Predictions of a model fitted to DFT for real and hypothetical materials:

Calculations on Sr2Zn2Pt5Al in P4/mbm with ML-r2SCAN yield a Drude plasma energy ħΩ_p of 3.94 eV. Calculations on glassy SiYAlON (28.6 at.% Si, 8.9 at.% Y, 2.8 at.% Al, 29.9 at.% O and 29.9 at.% N) with ML-r2SCAN+rVV10 (remark: a learned potential made the glass) yield a dens. of 3.45 g/cc.